Estimated by a model fitted to DFT

crystal, space group, system, theory, remark, result
Cu2O, Pn-3m, complex of Mg substituting for Cu and a K atom at an interstitial site, ML-HSE06, -, "energy lowering upon pairing, Mg_Cu(+1) + K_i(+1) → Mg_Cu–K_i(+2) -0.34 eV"
zinc-blende SiGe, F-43m, "P on Ge's site next to Pd on Si's site, an ordered alloy", estimated HSE06, shallow levels aren't counted, +1/0 ionization level above the VBM 0.21 eV
zinc-blende GaSb, -, single Te atom replacing Sb with a single Nb atom replacing Ga as its nearest neighbour, estimated HSE06, -, binding energy of the +1 complex 0.21 eV
HfSiO4, I41/amd, "complex of manganese at a hafnium site and an extra, interstitial hydrogen atom", surrogate HSE06, -, defect-pair binding energy for Mn_Hf(0) + H_i(+1) → Mn_Hf–H_i(+1) 0.27 eV
wurtzite BeO, -, "Ru atom at an interstitial site, q = +1", ML-r2SCAN, -, migration barrier 1.59 eV
β-Ga2O3, C2/m, substitutional sodium on the gallium sublattice next to a V_Ga vacancy, surrogate HSE06, -, binding energy (positive if they attract) (Na_Ga(-2) + v_Ga(-1) → Na_Ga–v_Ga(-3)) -0.19 eV
diamond cubic Si, Fd-3m, Pd on Si's site next to interstitial Cu, ML-estimated HSE06, -, association energy for Pd_Si(-1) + Cu_i(0) → Pd_Si–Cu_i(-1) 1.05 eV
antiferrodistortive SrTiO3, -, Si-on-O substitution and P at a site normally held by Sr on neighbouring sites, ML-HSE06, -, fixed-charge binding energy (q = +5) 1.79 eV
rutile SnO2, -, "complex of Sb in place of one Sn atom and an extra, interstitial F atom", estimated HSE06, -, binding energy (positive if they attract) (Sb_Sn(+1) + F_i(0) → Sb_Sn–F_i(+1)) -0.01 eV
alpha-quartz GeO2, P3121, nearest-neighbour pair of La substituting for Ge and the Ca-on-Ge substitution, ML-predicted HSE06, -, binding energy (positive if they attract) (between neutral defects) -0.15 eV
cubic BAs, F-43m, Hf atom occupying a B site paired with a Cu atom at an interstitial site, estimated HSE06, shallow levels aren't counted, ε(+2/0) − E_V 1.13 eV
alpha-Al2O3, R-3c, "Cl on O's site next to interstitial vanadium (V, which isn't a vacancy)", estimated HSE06, shallow levels aren't counted, (-1/-2) thermodynamic transition level above the valence band edge 7.95 eV
Sc2O3, Ia-3, "Br hopping via vacancies, bixbyite, on O's site, paired with a vacancy of O, charge -1", ML-estimated r2SCAN, -, migration energy 3.66 eV
wurtzite ZnO, -, nearest-neighbour pair of an interstitial Mn atom and the La_Zn substitutional defect, estimated HSE06, -, energy gain upon La_Zn(+1) + Mn_i(0) → La_Zn–Mn_i(+1) 0.13 eV
wurtzite GaN, -, Fe(Ga) diffusing via V(Ga) with charge -2, estimated r2SCAN, -, migration barrier 2.22 eV
monoclinic HfO2, -, complex of lanthanum replacing a hafnium atom and lithium in place of one hafnium atom, ML-estimated HSE06, -, binding energy in the neutral charge state 1.52 eV